Neural-network predictions for possibly hypothetical materials

[ML-r2SCAN] Re2V2GaC3 (space group P63/mmc): imaginary part of the interband dielectric function at 5 eV = 15
[ML-r2SCAN] V4Ta3Ir (space group Pmmm): imaginary part of the interband dielectric function at 5 eV = 14
[ML-r2SCAN] YMn2Sb2 (space group P4/nmm): imaginary part of the interband dielectric function at 5 eV = 9
[ML-r2SCAN] Hf4VC3S2 (space group P-3m1): imaginary part of the interband dielectric function at 5 eV = 9
[ML-r2SCAN] MgCu3P2 (space group C2/m): imaginary part of the interband dielectric function at 5 eV = 9
[ML-r2SCAN] CaLaSi2Pt6C2 (space group P6/mmm): imaginary part of the interband dielectric function at 5 eV = 7.3
[ML-r2SCAN] Mo2Pd3Al4 (space group C2/m): imaginary part of the interband dielectric function at 5 eV = 9
[ML-r2SCAN] Ca2Sc5In10Cu4Pd (space group P4/mmm): imaginary part of the interband dielectric function at 5 eV = 7.4
[ML-r2SCAN] Ba6Ru5Bi (space group Immm): imaginary part of the interband dielectric function at 5 eV = 5.1
[ML-r2SCAN] ZrTiNi18Ag2Sb2 (space group P-4m2): imaginary part of the interband dielectric function at 5 eV = 7.3
[ML-r2SCAN] MgInGa6 (space group P4/mmm): imaginary part of the interband dielectric function at 5 eV = 1.2
[ML-r2SCAN] YSc2MgGa4 (space group R-3m): imaginary part of the interband dielectric function at 5 eV = 7.5
[ML-r2SCAN] EuY4Mg3GaCu3 (space group R3m): imaginary part of the interband dielectric function at 5 eV = 5.7
[ML-r2SCAN] YCrRhCu (space group F-43m): imaginary part of the interband dielectric function at 5 eV = 8.5
[ML-r2SCAN] Ag4PdAu2 (space group R-3m): imaginary part of the interband dielectric function at 5 eV = 4.1
[ML-r2SCAN] Ba2TmSc2Au3O2 (space group Pnma): imaginary part of the interband dielectric function at 5 eV = 5.7
[ML-r2SCAN] Mg2GaAg (space group Fm-3m): imaginary part of the interband dielectric function at 5 eV = 1.8
[ML-r2SCAN] Mg2Pd4CdTl (space group Pbam): imaginary part of the interband dielectric function at 5 eV = 5.1
[ML-r2SCAN] Ni5P2 (space group C2/m): imaginary part of the interband dielectric function at 5 eV = 7.3
[ML-r2SCAN] Mg6HfTi5 (space group C2/m): imaginary part of the interband dielectric function at 5 eV = 5.0
[ML-r2SCAN] Nb3CoRu2 (space group P4/mmm): imaginary part of the interband dielectric function at 5 eV = 16
[ML-r2SCAN] La2Pt4NiAl3 (space group P-4m2): imaginary part of the interband dielectric function at 5 eV = 7.3
[ML-r2SCAN] Ca6Y2GaSe6S3 (space group P2/m): imaginary part of the interband dielectric function at 5 eV = 6.5
[ML-r2SCAN] LaScAg2Sn2 (space group Cm): imaginary part of the interband dielectric function at 5 eV = 7.9
[ML-r2SCAN] Ag3GeO4 (space group P-43n): imaginary part of the interband dielectric function at 5 eV = 3.2
[ML-r2SCAN] Ba3Sr2In2 (space group R-3m): imaginary part of the interband dielectric function at 5 eV = 3.1
[ML-r2SCAN] WAgC (space group Cmcm): imaginary part of the interband dielectric function at 5 eV = 10
[ML-r2SCAN] LaYCo4 (space group Immm): imaginary part of the interband dielectric function at 5 eV = 6.0
[ML-r2SCAN] La5ScAg4 (space group P4/mmm): imaginary part of the interband dielectric function at 5 eV = 4.8
[ML-r2SCAN] Hf3Mn6Fe2As15Ir3 (space group P-6m2): imaginary part of the interband dielectric function at 5 eV = 11
[ML-r2SCAN] Ti3Ir2Au2 (space group I4/mmm): imaginary part of the interband dielectric function at 5 eV = 11
[ML-r2SCAN] Y3In (space group Immm): imaginary part of the interband dielectric function at 5 eV = 5.5